Learned estimates of DFT results for possibly hypothetical materials (not simulated directly).

According to ML-r²SCAN, Mo3Ga on a 6H-SiC(000-1) substrate has an interfacial energy of 2.2 J/m^2.
At the ML-r²SCAN+rVV10 level, an isolated Ge impurity in antimony (R-3m) shows a ΔH_sol (elemental solute reference) of 0.3 eV.
At the ML-r²SCAN level, VAg2AsO6 (P3221) (at T = 300 K) shows a monoisotopic lattice thermal conductivity of 0.9 W/(m·K).
According to ML-r²SCAN+rVV10 with HSE06 band edges, a TiAl(101) coating on rutile-type SiO2(100) has a Schottky barrier height for electrons of 2.7 eV.
According to ML-r²SCAN, the CaGa4P2(110) surface (Cmmm) has a surface energy per unit area of 0.5 J/m^2.
According to ML-HSE, Sr2VO4 (I4/mmm) has an electronic part of the relative permittivity (εel) of 4.4.
At the ML-r²SCAN level, MgAu2Bi3 (R3m) shows a shear modulus G of 14 GPa.
At the ML-PBEsol+SOC level, Sn2AsSe (C2/m) shows a ρ(300 K) of 26 uOhm cm.
At the ML-r²SCAN level, the a-SiO2/a-HfO2 interface with Dy–Rb oxide interlayer (cation ratio 75:25) (remark: a learned potential made the glass; this method failed a lab check; the HfO2 is largely crystalline) shows a ΔVt of -0.80 V.
At the ML-r²SCAN level, the HfRh(101) surface (Cmcm) shows a WF of 4.1 eV.
At the ML-r²SCAN+rVV10 level, Ag2Sn2SbP3 (C2) shows a directionally averaged lattice thermal conductivity κl at 300 K for a monoisotopic composition (Peierls–Boltzmann equation, r2SCAN) of 1.2 W/(m·K).
At the ML-r²SCAN level, ThRh2Ge2 (I4/mmm) shows a bulk modulus B of 159 GPa.
At the ML-r²SCAN+rVV10 level, LiTlIn8Pd2 (P6mm) shows a bulk modulus B of 59 GPa.
According to ML-r²SCAN with HSE06 band edges, MnAs on a ZnO(0001) substrate (remark: this method failed a lab check) has a Schottky barrier height for electrons of 0.1 eV.
At the ML-HSE level, a selenium monovacancy in Zr3Sn2Se8 (C2/m) (remark: further charges may be stable) shows a trap level Et − Ev (+/0) of 0.9 eV.
At the ML-r²SCAN+rVV10 with HSE06 band edges level, rhombohedral RbLuS2(0001)/tetragonal HgCdTe2(100) [zincblende (110)], lattice match 4 shows a valence band offset (RbLuS2 relative to HgCdTe2) of 0.7 eV.
At the ML-r²SCAN level, the (105) surface of ZrMnPt2 (I-4m2) shows a WF of 4.1 eV.
According to ML-r²SCAN with HSE06 band edges, Ti2Pd3 on a CdSe(10-10) substrate (remark: this method failed a lab check) has a Schottky barrier height for electrons of -0.1 eV.
At the ML-r²SCAN with HSE06 band edges level, a chlorine-on-sulfur substitution in Au2GaLuS4 (I-42m) (in the growth environment that most promotes this defect) (remark: further charges may be stable) shows a defect formation energy E^f for a mid-gap Fermi level of 1.2 eV.
According to ML-r²SCAN+D4, VPd5S (P42/mnm) has an enthalpy of formation of -0.3 eV/atom.
According to ML-HSE06+D3, CdAlPTe (R3m) has a low-frequency dielectric constant of 10.
At the ML model of the study of adsorption in HSE06 (starting from r²SCAN's structures) level, the NbIrSi3(131) surface (Cmcm) shows a hybrid-DFT (HSE06) adsorption energy for *Cl of -1.5 eV.
At the ML-r²SCAN and r²SCAN+rVV10 level, Ra2ZrS4 (I4/mmm) shows an electronic part of the relative permittivity (εel) of 6.4.
At the ML-r²SCAN level, the (11-21) surface of Mg6GaGe2 (P-62m) shows a WF of 3.9 eV.